| formula | symmetry | system | method | remark | result |
|---|---|---|---|---|---|
| tetragonal TbBi2O4Br | P4/mmm, tetragonal | calcium dopant on a terbium site (Ca_Tb) | ML-DD-RSH-CAM | further charges may be stable; 4f levels left out | (0/1−) thermodynamic transition level above the valence band edge 0.46 eV |
| a-Mg0.8Si0.2O1.2/GaAs heterojunction | - | - | ML-r²SCAN with hybrid band edges | a learned potential made the glass; this method failed a lab check | conduction-band offset ΔE_c (insulator relative to the semiconductor) 2.08 eV |